Every entry in this file is a machine-learned estimate of what the listed functional would return, not a calculated or measured result. Some random noise has been added.

For the segregation energy (minimum dopant energy over interface sites minus its energy within the semiconductor) of Bi at a site normally held by Si at the junction of MoAl5 and Si(111) (remark: an idealized interface), ML-estimated r2SCAN yields -0.61 eV.
Method: ML-estimated r2SCAN; property: segregation energy (best interface site versus semiconductor bulk, negative values favour pile-up); structure: a single Be atom replacing Si at the interface that Si(111) forms with Ag3Sb (remark: an idealized interface); value: -1.02 eV.
As for an interface between Nb3Ge (A15) and Ge(110) containing the Ni interstitial (remark: an idealized interface), the segregation energy per dopant atom with ML-estimated r2SCAN comes out at -2.4 eV.
ML-estimated r2SCAN puts the dopant segregation energy (positive if the dopant prefers the semiconductor interior to every interface site) for an interstitial Cr atom at the interface between Al and Si(110) (remark: an idealized interface) at about -1.3 eV.
Density functional theory with ML-estimated r2SCAN puts the bulk-to-interface transfer energy (dopant energy at the best interface site minus that in the semiconductor) for the Nb interstitial where amorphous ScTaO4 meets Si(001) (remark: an idealized interface; a learned potential made the glass) at -0.03 eV.
Using ML-estimated r2SCAN, we find that the interface segregation energy (referenced to the dopant inside the semiconductor, negative if the best interface site attracts it) for the LaCu2 (relaxed from COD 1524225)/Si(111) interface with one Zn atom in an interstitial position (remark: an idealized interface) is about -2.3 eV.
Based on ML-estimated r2SCAN, the interfacial dopant segregation energy for In on a host lattice site in the interfacial region of Ca5Au3 (relaxed from COD 1510483)/Ge(111) (remark: an idealized interface) is estimated at -0.2 eV.
